Predictions of a model fitted to DFT for known or invented materials

| Crystal | Symmetry | Method | Remark | top zone-centre optical mode [cm-1] |
|---|---|---|---|---|
| CaBi4O9 | P-3 | ML-r2SCAN+rVV10 | without LO-TO splitting | 602 |
| Sr4Ge5Si4O22 | C2/m | ML-r2SCANh | without LO-TO splitting | 1055 |
| Rb2YAcO4 | P2/m | ML-r2SCAN | without LO-TO splitting | 479 |
| Be2Ta2O7 | Cm | ML-r2SCAN | without LO-TO splitting | 993 |